Learned estimates of DFT results

At the ML-r2SCAN meta-GGA level, Sr$_{2}$LuOsO$_{6}$ (P2$_{1}$/c, #14) shows a mean electron mass of 0.89 electron masses. According to ML-r2SCAN meta-GGA, a (010) slab of Mg$_{3}$(AsO$_{4}$)$_{2}$ (P2$_{1}$/c, #14) (from the bulk band edges) has an ionization potential of 7.40 eV. According to ML-HSE06 + spin-orbit coupling, In0.375Al0.625As0.6875P0.3125/Cd0.3125Mg0.6875S0.0625Se0.9375 on InP(001) (remark: this method failed a lab check) has a hole barrier from the first layer into the second of 1.16 eV. At the ML-HSE06 hybrid DFT level, the (100) surface of Na2UO4 (Pbam) (from the bulk band edges) shows an ionization potential of 6.69 eV. At the ML-r2SCAN meta-GGA level, Hf$_{2}$Mn$_{7}$ (C2/m, #12) shows a resistivity at 300 K of 129 μΩ cm. According to ML-r2SCAN, quasi-harmonic to first order, CdNb4O9 (P2/c) has a mean linear thermal expansion at 300 K by r2SCAN of 5.0 10⁻⁶/K. According to ML-r2SCAN+rVV10, a (001) slab of Pa$_{5}$Eu$_{4}$I (Immm, #71) has a surface energy of 0.70 J/m². At the ML-r2SCAN+rVV10 level, non-crystalline TeO$_{2}$-BaO-TiO$_{2}$ (molar ratio 51:39:10) (remark: a learned potential made the glass) shows a density of 5.18 g/cm³.